Estimated by a model fitted to DFT

Q: What does surrogate r2SCAN+rVV10 give for Cmcm TiSi2 (010) on top of P2/c InNbO4 (010) (remark: this method failed a lab check: work of separation)?
A: The work of separation is 2.56 J/m².

Q: What does surrogate r2SCAN+rVV10 give for Fm-3m PtSn2 (110) on top of Pa-3 PdSb2 (110)?
A: The work of separation is 1.63 J/m².

Task: estimate the surrogate r2SCAN+rVV10 result for a film of CuZn (110) on MoN (0001) (δ-MoN structure) (remark: this method has passed no lab check, and failed one on pairs that react).
Answer: work of separation 2.37 J/m²

Task: estimate the surrogate r2SCAN+rVV10 result for P63/mmc Ti3Al(10-10) on Cmcm MgTi2O5(001) (remark: this method failed a lab check: work of separation).
Answer: work of separation 3.37 J/m²

Task: estimate the surrogate r2SCAN+rVV10 result for P4/mbm YB4 (100) on top of P4/nmm ThOTe (001) (remark: this method failed a lab check: work of separation).
Answer: work of separation 0.78 J/m²

Task: estimate the surrogate r2SCAN+rVV10 result for Im-3m Mo (110) on top of R-3m KErTe2 (10-14) (remark: this method failed a lab check: work of separation).
Answer: work of separation 1.6 J/m²

Q: What does surrogate r2SCAN+rVV10 give for Fm-3m Pd (100) on top of P42/mnm MoO2 (100)?
A: The work of separation is 1.58 J/m².

Q: What does surrogate r2SCAN+rVV10 give for Pm-3m TiRu (110) on top of P-3m1 Ag2BaS2 (0001) (remark: this method failed a lab check: work of separation)?
A: The work of separation is 1.65 J/m².

Q: What does surrogate r2SCAN+rVV10 give for a film of In (101) on AlN (11−20) (wurtzite structure) (remark: this method failed its lab check)?
A: The work of separation is 1.1 J/m².

Q: What does surrogate r2SCAN+rVV10 give for Fm-3m Pt (110) on top of P63/mmc Hf (10-11)?
A: The work of separation is 6.37 J/m².

Q: What does surrogate r2SCAN+rVV10 give for R-3c Zr3O (10-11) on top of F-43m GaAs (100) (remark: this method failed a lab check: work of separation)?
A: The work of separation is 3.31 J/m².

Task: estimate the surrogate r2SCAN+rVV10 result for P4/mmm TaRu(111) on R-3c InF3(10-11) (remark: this method failed a lab check: work of separation).
Answer: work of separation 2.77 J/m²

Task: estimate the surrogate r2SCAN+rVV10 result for P63/mmc Sr (0001) on top of P6/mmm YGa2 (10-11).
Answer: work of separation 1.61 J/m²

Q: What does surrogate r2SCAN+rVV10 give for P4132 Mo3Al2C (110) on top of P42/mnm Ti2N (111)?
A: The work of separation is 4.03 J/m².

Q: What does surrogate r2SCAN+rVV10 give for R-3m B13C2 (0001) on top of P4/nmm ThOTe (001) (remark: this method failed a lab check: work of separation)?
A: The work of separation is 0.79 J/m².

Task: estimate the surrogate r2SCAN+rVV10 result for P63/mmc Ti2GaC (0001) on top of P63/mcm Hf5Si3 (0001).
Answer: work of separation 4.31 J/m²

Q: What does surrogate r2SCAN+rVV10 give for Pm-3m ZrIr3 (110) on top of Pnnm PtO2 (010) (remark: this method failed a lab check: work of separation)?
A: The work of separation is 4 J/m².

Q: What does surrogate r2SCAN+rVV10 give for Cmcm ScGe2 (021) on top of Pnnm OsSb2 (010) (remark: this method failed a lab check: work of separation)?
A: The work of separation is 1.63 J/m².

Task: estimate the surrogate r2SCAN+rVV10 result for F-43m GaAs (111)A on top of P-3m1 SnSe2 (0001).
Answer: work of separation 0.47 J/m²

Q: What does surrogate r2SCAN+rVV10 give for P4/nmm CaHI (001) on top of P-3m1 CaMg2N2 (10-11)?
A: The work of separation is 0.26 J/m².

Task: estimate the surrogate r2SCAN+rVV10 result for P63/mmc Nb2AlC (0001) on top of Fm-3m CsH (100) (remark: this method failed a lab check: work of separation).
Answer: work of separation 0.96 J/m²

Q: What does surrogate r2SCAN+rVV10 give for Fd-3m HfMo2 (111) on top of Cmc21 Al4CO4 (110) (remark: this method failed a lab check: work of separation)?
A: The work of separation is 2.29 J/m².

Task: estimate the surrogate r2SCAN+rVV10 result for Fm-3m YPo (100) on top of Amm2 BaTiO3 (100) (remark: this method failed a lab check: work of separation).
Answer: work of separation 1.43 J/m²

Task: estimate the surrogate r2SCAN+rVV10 result for P63mc Ru7B3 (11-20) on top of P4/nmm BaHBr (001) (remark: this method failed a lab check: work of separation).
Answer: work of separation 0.85 J/m²